BaNbTaO6 in P-31c by ML-r2SCAN shifted to the HSE06 gap -> ordinary-ray index of refraction at a wavelength of 589 nm 2.05